Note: every value here is a machine-learned estimate of the named method's result; none was calculated or measured. Some random noise has been added.

Within the estimated r2SCAN approximation, the interface segregation energy for one C atom in an interstitial position at the NiSi₂ (fluorite type)/Ge(001) interface (remark: an idealized interface) takes the value -1.7 eV.
Entry for Ta on SiGe(110) with Ga substituting for Si at the interface (remark: an idealized interface): estimated r2SCAN best-site segregation energy = about -0.7 eV.
In the case of one Al atom in an interstitial position sitting between the TaSn₂ film and the Si(001) surface (remark: an idealized interface), the best-site segregation energy from estimated r2SCAN is -2.4 eV.
The estimated r2SCAN data give the segregation energy (final minus initial energy as the dopant leaves the semiconductor interior for the best interface site) for the PtTe₂/Si(110) heterointerface hosting the Mn interstitial (remark: an idealized interface) as about -1.2 eV.
Turning to one Sb atom in place of a host Si atom at the junction of NbSi₂ and SiGe(110) (remark: an idealized interface), the estimated r2SCAN energy of segregation (dopant at the optimal interface site minus dopant in the semiconductor) amounts to -0.8 eV.
Density functional theory with estimated r2SCAN puts the minimum segregation energy (interface minus semiconductor interior, at the most favourable site) for an extra H atom between lattice sites at the interface of Au on Si(001) (remark: an idealized interface) at about -0.6 eV.
As for N occupying one Si site placed at the Sc₂Pt (relaxed from COD 2106085)-on-Si(001) interface (remark: an idealized interface), the dopant segregation energy (positive if the dopant prefers the semiconductor interior to every interface site) with estimated r2SCAN comes out at about -3.35 eV.
The estimated r2SCAN number for the interface segregation energy of an interface between TiGe₂ and Ge(111) containing an extra Al atom between lattice sites (remark: an idealized interface) is -2.3 eV.
